# A fitted model's guesses for possibly hypothetical materials (not simulated directly)

Cs₂V₂O₆·H₂O (space group Pbcm) by ML-HSE06 hybrid DFT → predicted E_gap 4.84 eV
Ca₃ZnO₄ (calcium zinc oxide) (space group P2/m), (001) surface by ML-GGA-PBEsol → valence band maximum below the vacuum level 4.72 eV
Pt(111) on MgBe₂N₂(10-11) by ML-r²SCAN+rVV10 (remark: this method failed a lab check) → work per unit area to separate the interface into two free surfaces 1.50 J/m²
I4/mmm In(110) on Pmc21 InGaN2(100) [wurtzite (11-20)] by ML-r²SCAN+rVV10 with HSE06 band edges (remark: this method failed a lab check) → n-SBH 0.06 eV